Machine-learning estimates, not calculations

cubic LaPt2(111)/tetragonal Hf3Si2(110) interface by estimated r²SCAN+rVV10 => ideal work of separation (W_sep) 3.58 J/m^2
orthorhombic SrZrO3(001)/orthorhombic LaYO3(001) interface by estimated r²SCAN+rVV10 => ideal work of separation (W_sep) 2.7 J/m^2
A15 Nb3Te(100)/monoclinic La2Si2O7(011) interface by estimated r²SCAN+rVV10 (remark: this method failed a lab check: work of separation) => ideal work of separation (W_sep) 1.45 J/m^2
tetragonal Ta5Si3(110)/B2 TbZn(110) interface by estimated r²SCAN+rVV10 => ideal work of separation (W_sep) 3.27 J/m^2
cubic SrHg(110)/monoclinic BaTi2O5(001) interface by estimated r²SCAN+rVV10 (remark: this method failed a lab check: work of separation) => ideal work of separation (W_sep) 0.98 J/m^2
I4/mmm Bi2O2Se(103) on Pnma SnS(100) by estimated r²SCAN+rVV10 => ideal work of separation (W_sep) 0.47 J/m^2
B1 KI(100)/tetragonal Sr4As2O(001) interface by estimated r²SCAN+rVV10 => ideal work of separation (W_sep) 0.57 J/m^2
hexagonal SrAg5(10-10)/β-BeO2H2(001) interface by estimated r²SCAN+rVV10 (remark: this method failed a lab check: work of separation) => ideal work of separation (W_sep) 0.77 J/m^2